# ML estimates (not first-principles results)

ML-r2SCAN gives BaSrAu2Ga2 (space group P-3m1) an interband imaginary permittivity ε″ at 0.75 eV of 23.2. ML-r2SCAN predicts that a neutral Ni vacancy in NiTa2O6 (space group Pbcn) (Ni-rich) has a change in net magnetic moment of -0.38 μB. ML-r2SCAN gives Y3Mg6Sc2Ga16N9 (space group Pmm2) a N(EF) of 0.135 per eV per atom. ML-r2SCAN gives Sc4Sr5Al (space group P4/mmm) an interband imaginary permittivity ε″ at 1 eV of 27.2. ML-r²SCAN+rVV10 with HSE06 band edges predicts that Fe on Cd's site in Li2CdSnTe4 (space group I-42m) (in the growth that favours it most) (remark: further charges may be stable) has a formation energy E_f of the defect with charge 0 for a Fermi level at the top of the valence band of 0.30 eV. ML-r2SCAN gives La2In24Sn7H2Ru2 (space group Pnma) an elastic tensor component C66 of 25.0 GPa. ML-r²SCAN+rVV10 predicts that LaSc2Al3Ni3S12 (space group P4/nmm) has a cohesive energy per atom with spin-orbit coupling (SOC) of 4.93 eV/atom. ML-r2SCAN predicts that hocartite (Ag2FeSnS4) has a phonon contribution to the Helmholtz free energy (T = 600 K) of -172 meV/atom.